Machine-learning estimates, not calculations

Within ML-estimated HSE06, phosphorus in place of one oxygen atom beside a nitrogen atom occupying an oxygen site in α-Al2O3 is found to have a binding energy (positive if they attract) (Fermi level at mid-gap) of 0.22 eV. Al on Si's site next to Cl on C's site in 4H-SiC was studied in estimated HSE06, where its energy lowering upon pairing, Al_Si(-1) + Cl_C(-1) → Al_Si–Cl_C(-2) equals 0.58 eV. Ti on Ga's site next to interstitial Li in zinc-blende GaSb was studied in estimated HSE06, where its binding energy (positive if they attract) (Ti_Ga(+1) + Li_i(+1) → Ti_Ga–Li_i(+2)) equals -0.22 eV. Gold at a silicon site next to interstitial chlorine in silicon was studied in estimated HSE06, where its binding energy of the -1 complex equals 1.43 eV.